- AlV₁₅Co₂Mo₁₂ (Pbam), Mo–V antisite pair, charge: 0: ML-r2SCAN formation energy of a close antisite pair -0.1 eV
- Na₃Cr₃VO₈ (C2), Cr–Na antisite pair, charge: 0: ML-r2SCAN+U+rVV10 formation energy of a close antisite pair 2.4 eV
- CrNb3Ga2C2 (P3m1), Nb and Cr on each other's sites, charge: 0: ML-r2SCAN formation energy of a close antisite pair 0.4 eV
- Fe2AlC (R-3m), C and Fe on each other's sites, charge: 0: ML-r2SCAN formation energy of a close antisite pair 4.4 eV
- Cs₃VGa₄SnS₈ (I4̄2m), Ga–Sn antisite pair, charge: 0: ML-r2SCAN+rVV10 formation energy of a close antisite pair 0.8 eV
- V₂NiRu (I4/mmm), V–Ni antisite pair, charge: 0: ML-r2SCAN formation energy of a close antisite pair 0.5 eV
- Sr2Pt2Si (C2/c), Pt and Sr on each other's sites, charge: 0: ML-r2SCAN formation energy of a close antisite pair 3.7 eV
- La₄Se₃S₃ (Pmc2₁), S–Se antisite pair, charge: 0: ML-r2SCAN+rVV10 formation energy of a close antisite pair 0.1 eV
- Ba₂GaNbO₆ (Fm3̄m), Ga–Nb antisite pair, charge: 0: ML-r2SCAN formation energy of a close antisite pair 0.9 eV
- Ba2Mg2Sb3 (C2/m), Mg and Ba on each other's sites, charge: 0: ML-r2SCAN+rVV10 formation energy of a close antisite pair 1.9 eV
- SrHf3Pd3Pt (Pm-3m), Hf and Sr on each other's sites, charge: 0: ML-r2SCAN formation energy of a close antisite pair 1.6 eV
- LaScC₂ (C2/m), La–C antisite pair, charge: 0: ML-r2SCAN formation energy of a close antisite pair 6.5 eV
- Mg₅VC₆ (I4mm), Mg–V antisite pair, charge: 0: ML-r2SCAN formation energy of a close antisite pair 1.3 eV
- Hf₃Co₂Zn₃ (P6̄2m), Co–Hf antisite pair, charge: 0: ML-r2SCAN formation energy of a close antisite pair 2.0 eV
- CuAl₃TeS₄ (P1), Al–Te antisite pair, charge: 0: ML-r2SCAN+rVV10 formation energy of a close antisite pair 5.7 eV
- KCu2TaS4 (Ama2), Ta and Cu on each other's sites, charge: 0: ML-r2SCAN+rVV10 formation energy of a close antisite pair 3.5 eV
- CaIr₂O₅ (P4/mmm), Ir–Ca antisite pair, charge: 0: ML-r2SCAN formation energy of a close antisite pair 2.7 eV
- MgTi₁₄C₂N₆ (Pm), Ti–Mg antisite pair, charge: 0: ML-r2SCAN formation energy of a close antisite pair 0.7 eV
- Ti₃Ge₂TeIr₉ (Cm), Ir–Ti antisite pair, charge: 0: ML-r2SCAN formation energy of a close antisite pair 1.5 eV
- TiSi₃O₈ (Immm), Si–Ti antisite pair, charge: 0: ML-r2SCAN formation energy of a close antisite pair 0.4 eV
- OP (Fm-3m), O and P on each other's sites, charge: 0: ML-r2SCAN+rVV10 formation energy of a close antisite pair 3.4 eV
- Y2MnC2 (C2/m), Y and C on each other's sites, charge: 0: ML-r2SCAN formation energy of a close antisite pair 6.4 eV
- silver thioaluminate (I4̄2d), Ag–Al antisite pair, charge: 0: ML-r2SCAN formation energy of a close antisite pair 2.1 eV
- Sc₃InB (Pm3̄m), Sc–In antisite pair, charge: 0: ML-r2SCAN formation energy of a close antisite pair 2.7 eV